# Learned estimates of DFT results (not calculations)

Hf3ThTc (space group P21/m) by ML-r2SCAN → predicted bandgap 0.0 eV
BaNiCaF7 (space group P21/c) by ML-r2SCAN → predicted bandgap 0.9 eV
Rb2VSeS2 (space group C2/m) by ML-r²SCAN+rVV10 → predicted bandgap 0.8 eV
La14Zn3CuAu2 (space group P4/n) by ML-r2SCAN → predicted bandgap 0.0 eV
Sc3MgZn (space group Cmcm) by ML-r2SCAN → predicted bandgap 0.0 eV
LiGdZrON2 (space group P3m1) by ML-r²SCAN+rVV10 → predicted bandgap 2.1 eV
Sr11AgAl6B60 (space group P4/mmm) by ML-r2SCAN → predicted bandgap 0.0 eV
FeBa8Zn7O16 (space group C2/m) by ML-r²SCANh → predicted bandgap 2.0 eV